According to ML-r²SCAN+rVV10, CaZnInF2 in C2/m has a worst-axis ρ0λ of 397 ×10⁻¹⁶ Ω m².
According to ML-r2SCAN, La11O12 in R-3m has a worst-axis ρ0λ of 19.1 ×10⁻¹⁶ Ω m².
At the ML-r2SCAN level, V6CrRh in Cmmm shows a worst-axis ρ0λ of 11.0 ×10⁻¹⁶ Ω m².
According to ML-r2SCAN, Ca4ZrAg in P4/mmm has a worst-axis ρ0λ of 52 ×10⁻¹⁶ Ω m².
At the ML-r2SCAN level, Y2PtCu3 in R-3m shows a worst-axis ρ0λ of 14.4 ×10⁻¹⁶ Ω m².
At the ML-r2SCAN level, Ag7Au3Ga in P3m1 shows a worst-axis ρ0λ of 15.9 ×10⁻¹⁶ Ω m².
At the ML-r2SCAN level, Hf2Zn2VAgIn2 in P-4m2 shows a worst-axis ρ0λ of 38.4 ×10⁻¹⁶ Ω m².
At the ML-r2SCAN level, Yb9Gd3In32 in P1 shows a worst-axis ρ0λ of 32.5 ×10⁻¹⁶ Ω m².
At the ML-r2SCAN level, ScNb2Cu2 in I4/mmm shows a worst-axis ρ0λ of 21.8 ×10⁻¹⁶ Ω m².
At the ML-r2SCAN level, Hf2NbAl in Pc shows a worst-axis ρ0λ of 24.9 ×10⁻¹⁶ Ω m².
At the ML-r2SCAN level, Nb2AuC in Cmcm shows a worst-axis ρ0λ of 21.9 ×10⁻¹⁶ Ω m².
At the ML-r2SCAN level, BaSrMg2Al2Zn2In2 in Imm2 shows a worst-axis ρ0λ of 31.0 ×10⁻¹⁶ Ω m².
At the ML-r2SCAN level, La3AlS in Cmcm shows a worst-axis ρ0λ of 50 ×10⁻¹⁶ Ω m².
At the ML-r2SCAN level, TmNi4Ge2 in P42/mnm shows a worst-axis ρ0λ of 19.1 ×10⁻¹⁶ Ω m².
At the ML-r2SCAN level, Ca2Pd4SbAs3 in P-4m2 shows a worst-axis ρ0λ of 26.6 ×10⁻¹⁶ Ω m².
At the ML-r2SCAN level, LaCoIrGe2 in P4/nmm shows a worst-axis ρ0λ of 46.2 ×10⁻¹⁶ Ω m².
According to ML-r2SCAN, NiAlZnY in Pmmm has a worst-axis ρ0λ of 15.8 ×10⁻¹⁶ Ω m².
According to ML-r2SCAN, Nb5GaCu4Ag2O in P4/mmm has a worst-axis ρ0λ of 54 ×10⁻¹⁶ Ω m².
At the ML-r2SCAN level, SrHfZrIr2 in I-4m2 shows a worst-axis ρ0λ of 20.9 ×10⁻¹⁶ Ω m².
According to ML-r2SCAN, Ta4Nb5Au2 in C2/m has a worst-axis ρ0λ of 17.7 ×10⁻¹⁶ Ω m².
According to ML-r2SCAN, Hf2Ag2Sn4P3 in P3 has a worst-axis ρ0λ of 74 ×10⁻¹⁶ Ω m².
At the ML-r2SCAN level, Zr4SiGe7PdRu3 in P42mc shows a worst-axis ρ0λ of 44.6 ×10⁻¹⁶ Ω m².
At the ML-r2SCAN level, Ir3Zn2Ga in Cmmm shows a worst-axis ρ0λ of 10.3 ×10⁻¹⁶ Ω m².
According to ML-r2SCAN, TiPt2In in P63/mmc has a worst-axis ρ0λ of 21.4 ×10⁻¹⁶ Ω m².